# Estimates from a network trained on simulations for real and hypothetical materials (not first-principles results)

We ran ML-r2SCAN meta-GGA on Ti12Pd2RhAu3 (P4/mmm) and found that its reflectance (550 nm) is 61.8 %.
When MgMn4O6 (P2_1, no. 4) is calculated with ML-r²SCAN+U shifted to the HSE06 gap, the onset of direct absorption at 1 per μm is 2.21 eV.